Machine-learning estimates for possibly hypothetical materials (not simulated directly):

Task: estimate the ML-r2SCAN+rVV10 with HSE06 band edges result for a film of cubic LaN (100) on orthorhombic Ag<sub>3</sub>PS<sub>4</sub> (010).
Answer: valence offset (film less substrate) 1.05 eV

Q: What does ML-r2SCAN+rVV10 give for dicalcium diphosphate (Ca<sub>2</sub>P<sub>2</sub>O<sub>7</sub>) (P-1, #2)?
A: The mean lattice thermal conductivity with one isotope of each element at 300 K by the Boltzmann equation in r2SCAN is 1.81 W/(m K).

Q: What does ML-HSE give for Ba3In8Sb5P13 (P21/m)?
A: The estimated band gap is 0.58 eV.

Q: What does ML-r2SCAN+rVV10 give for Ag<sub>5</sub>Cu<sub>2</sub>Tl<sub>2</sub>Se<sub>5</sub> (Cc, #9) (remark: without LO-TO splitting)?
A: The top optical phonon is 229 cm-1.

Task: estimate the ML-optB86b-vdW result for GaCo<sub>3</sub>Sm<sub>3</sub> (Cmcm, #63).
Answer: energy of formation -0.27 eV/atom

Q: What does ML-r²SCAN give for a (11-22)-oriented Cu<sub>3</sub>Ti<sub>2</sub>Si surface (P6<sub>3</sub>/mmc, #194)?
A: The surface energy is 2.03 J/m2.

Q: What does an ML model of a learned potential give for amorphous Te69Y31 oxynitride with 37% N?
A: The density is 4.92 g/cm³.

Q: What does ML-r²SCAN give for a (100)-oriented GeSi<sub>11</sub>C<sub>12</sub> surface (P-4m2, #115)?
A: The surface energy is 3.28 J/m2.